Machine-learning estimates for materials that may not exist (not first-principles results):

ML-r2SCAN run on AuGaS₂ (gold gallium sulfide) (C2/c) finished: conduction-band effective mass = 0.4 m_0
ML-r²SCAN+rVV10 run on (100)-oriented Ga₅AsP₄ surface (Cmc2₁) finished: E_surf = 0.9 J m⁻²
ML-HSE06 run on LaYMo2N6 (C2/c), (310) surface, from the bulk band edges finished: ionization energy = 6.1 eV
an ML model of a dielectric-dependent hybrid + SOC run on β-Al₀.₇₅In₀.₅Ga₀.₇₅O₃/β-Al₀.₂₅In₀.₂₅Ga₁.₅O₃ heterojunction, pseudomorphic on β-In₀.₂₅Ga₁.₇₅O₃(010) (remark: this method failed a lab check) finished: hole barrier from β-Al₀.₇₅In₀.₅Ga₀.₇₅O₃ into β-Al₀.₂₅In₀.₂₅Ga₁.₅O₃ = 0.0 eV
ML-HSE06 run on MgSiAs2 (P-42c), O on As's site (remark: further charges may be stable) finished: (0/+) charge transition level above the VBM = 0.6 eV
ML-r²SCAN+U run on BaMnV₈O₁₁ (barium manganese vanadium oxide) (P2₁), at a temperature of 300 K finished: lattice thermal conductivity κl in the absence of isotopic disorder = 7 W/(m K)
ML-r2SCAN run on TiMoGe (I4/mmm) finished: shear modulus = 66 GPa
ML-HSE06 run on Fe2SiPt2S9 (C2/m), Si on S's site (remark: further charges may be stable) finished: (−/0) charge transition level above the VBM = 1.0 eV
ML-r2SCAN run on amorphous Hf0.57La0.25B0.1Y0.08O1.785 (remark: a learned potential made the glass) finished: low-frequency dielectric constant = 19
ML-r²SCAN+rVV10 with HSE06 band edges run on Mo(110) on ZnGa2O4(001) (spinel structure) finished: φBn = 0.6 eV
ML-HSE06 run on Ag₂BeSnS₄ (silver beryllium tin sulfide) (I4̄), In_S center (remark: further charges may be stable) finished: (0/+) charge transition level above the VBM = 1.3 eV
ML-r2SCAN run on γ-Cu₂V₂O₇ finished: formation energy per atom = -1.9 eV per atom
ML-HSE06 run on CsC₂N₂I₃ (Pmmn), Sr_Cs center (remark: further charges may be stable) finished: (−/0) charge transition level above the VBM = 3.4 eV
ML-r²SCAN+rVV10 with HSE06 band edges run on film of cubic MgPd(100) on tetragonal SrAu₂O₄(112) (remark: this method failed a lab check) finished: φBn = 1.1 eV
an ML model of a dielectric-dependent hybrid + SOC run on LaAl₀.₂₅Sc₀.₇₅O₃/KTaO₃ heterojunction, pseudomorphic on CaZrO₃(001) (remark: this method failed a lab check) finished: electron barrier from LaAl₀.₂₅Sc₀.₇₅O₃ into KTaO₃ = -2.6 eV
ML-r2SCAN run on Ca₉Mg₂In₄NiAg (P4/mmm) finished: plasma frequency = 4.3 eV
ML-r²SCAN+rVV10 run on film of fluorite CaF₂(110) on orthorhombic BaPdS₂(010), lattice match 2 (remark: this method failed a lab check) finished: ideal work of separation = 0.7 J m⁻²
ML-r2SCAN run on BaFe2PtO5 (Immm) finished: conduction-band effective mass = 2.5 m_0
ML-r2SCAN run on LiBe4GaN4 (R-3m) finished: compression modulus = 181 GPa
ML-r²SCAN+rVV10 with HSE06 band edges run on Ag2GaAlTe4 (I-4), Sb on Al's site, in the growth that favours it most (remark: further charges may be stable) finished: defect formation energy with EF halfway between the VBM and CBM = 1.0 eV
ML-r2SCAN run on Mg₄RuO₅ (magnesium ruthenium oxide) (I4/m) finished: compression modulus = 180 GPa
ML-r²SCAN+rVV10 with HSE06 band edges run on Nb(110) on top of MgF₂(100) finished: φBn = 2.5 eV
ML-r2SCAN run on (0001)-oriented Gd₆TeO₁₂ surface (R3̄) finished: ionization energy = 6.0 eV
ML-r²SCAN with HSE06 band edges run on Be on SiGe(001) (remark: this method failed a lab check) finished: φBn = 0.7 eV
ML-RPBE run on Sm-Pt-Ga compound Sm₂Pt₉Ga₃ (C2/c), (001) facet finished: adsorption energy of CO calculated with the RPBE functional = -1.5 eV
ML-HSE06 + SOC run on ZnCdSe (Zn content 31.25%)/Al₀.₉₃₇₅Ga₀.₀₆₂₅As₀.₆₂₅Sb₀.₃₇₅ heterojunction, pseudomorphic on InP(001) (remark: this method failed a lab check) finished: hole barrier from Zn₀.₃₁₂₅Cd₀.₆₈₇₅Se into Al₀.₉₃₇₅Ga₀.₀₆₂₅As₀.₆₂₅Sb₀.₃₇₅ = -0.9 eV
ML-r²SCAN with HSE06 band edges run on BeB₂ON₂ (P3m1), Hᵢ center, at the chemical potential limit most favorable to the defect (remark: further charges may be stable) finished: defect formation energy with EF halfway between the VBM and CBM = 4.0 eV
ML-r²SCAN+U+rVV10 run on Ca₂NiWO₆ (calcium nickel tungsten oxide) (Fm3̄m) finished: formation energy per atom = -2.6 eV per atom
ML-r²SCAN with HSE06 band edges run on Cu₂Ga₂TeS₃ (C2), Se_S center, at the chemical potential limit most favorable to the defect (remark: further charges may be stable) finished: defect formation energy with EF halfway between the VBM and CBM = 0.0 eV
ML-r²SCAN+rVV10 run on bilayer GeOI2 (remark: this method failed a lab check) finished: W_sep = 0.19 J m⁻²
an ML model of a dielectric-dependent hybrid + SOC run on β-Al1.25In0.25Ga0.5O3/β-Al0.25Ga1.75O3 on β-Al0.25In0.5Ga1.25O3(010) (remark: this method failed a lab check) finished: hole barrier from β-Al₁.₂₅In₀.₂₅Ga₀.₅O₃ into β-Al₀.₂₅Ga₁.₇₅O₃ = -0.2 eV
ML-HSE06 run on Ca₃Hg₃Bi₂Mo₃Se₉O₉ (Imm2) finished: high-frequency dielectric constant = 6.9